Calculated results with some random noise added

polar orthorhombic HfO2, Sc_Hf substitutional defect in the first coordination shell of a vacancy on the O sublattice by approximate HSE06 => transition level above valence band (+2/+1) 0.21 eV
beta-Si3N4 (P63/m), empty N lattice site with Ge on the Si sublattice as its nearest neighbour by approximate HSE06 => ε(-1/-2) above the valence band maximum 5.11 eV
alpha-Al2O3, N on O's site next to N on O's site by approximate HSE06 => transition level above valence band (-1/-2) 3.7 eV
β-Ga2O3, In replacing a Ga atom paired with a vacancy on the Ga site by approximate HSE06 (remark: In_Ga–v_Ga(+1) can rearrange into a lower defect; In_Ga–v_Ga can rearrange into a lower defect; the host may rearrange around In_Ga–v_Ga(+1)) => transition level above valence band (+1/0) 0.96 eV
3C-SiC, N_C-V_C complex by approximate HSE06 => ε(+2/+1) above the valence band maximum 1.31 eV
cubic BN, 1NN complex of C at a site normally held by N with S at a site normally held by N by approximate HSE06 => ε(+1/0) referenced to the valence band edge 0.74 eV
wurtzite GaN, complex of F occupying one N site and substitutional C on the N site at nearest-neighbour separation by approximate HSE06 => +1/-1 level relative to the VBM 4.03 eV
2H-AlN, Sc substituting for Al paired with a N interstitial by approximate HSE06 => +2/+1 charge-state transition energy above the VBM 0.79 eV
α-quartz SiO2, nearest-neighbor pair of a Mg atom occupying a Si site and C in place of one Si atom by approximate HSE06 (remark: C_Si–Mg_Si can rearrange into a lower defect) => 0/-1 thermodynamic level (from VBM) 3.07 eV